Surrogate-model predictions

ZrAl3(101) (I4/mmm)/RbHoS2(10-14) (R-3m) was studied in ML-predicted r²SCAN+rVV10 (remark: this method failed a lab check: work of separation), where its work of separation equals 1 J/m².